# Learned estimates of DFT results for known or invented materials

Task: estimate the ML-r2SCAN and r2SCAN+rVV10 result for cubic Cu4HfTe4 (P-43m, #215).
Answer: ε(0) 10

Q: What does ML-r²SCAN give for triclinic Al2P3N7 (P-1, #2)?
A: The modulus of elasticity in shear is 133 GPa.

Task: estimate the ML-r2SCAN+rVV10 result for tetragonal AgGaSnSe4 (I-4, #82) (remark: without LO-TO splitting).
Answer: ω_max(Γ) 253 cm^-1

Q: What does ML-r²SCAN give for orthorhombic MgNi2P4 (Immm, #71)?
A: The electron-phonon resistivity at 300 K is 26 μΩ cm.

Task: estimate the ML model of a dielectric-dependent hybrid+SOC result for the SrSn0.5Hf0.5O3–BiScO3 heterointerface (substrate: LaAl0.75Sc0.25O3(001)) (remark: this method failed a lab check).
Answer: barrier height for holes going from SrHf0.5Sn0.5O3 to BiScO3 -1.7 eV

Task: estimate the ML-r2SCAN+rVV10 result for trigonal CaLa3Y11Bi14 (P-3m1, #164).
Answer: E_form -1.2 eV per atom

Task: estimate the ML-r2SCAN+rVV10 with HSE06 band edges result for WSi2(110)/1L-SnS (remark: this method failed a lab check).
Answer: φBn 0.8 eV

Task: estimate the ML-r²SCAN result for a (101) slab of orthorhombic LaCoGe (Pnma, #62).
Answer: vacuum work function 2.4 eV

Task: estimate the ML-r2SCAN+U result for V8O8(CO2)F8 (P-1).
Answer: modulus of elasticity in shear 50 GPa

Q: What does ML-HSE06 give for amorphous Si62La38 oxide (remark: a learned potential made the glass)?
A: The predicted band gap (tail states included) is 5.8 eV.

Q: What does ML-r2SCAN+rVV10 give for trigonal ScHBr2 (P-3c1, #165)?
A: The conduction-band effective mass is 2.7 m0.

Q: What does ML-r2SCAN+rVV10 give for melt-quenched amorphous Si0.4C0.6:H (5 at.% H, ρ = 2.395 g/cm³) (remark: a learned potential made the glass)?
A: The per-atom formation energy is 0.4 eV per atom.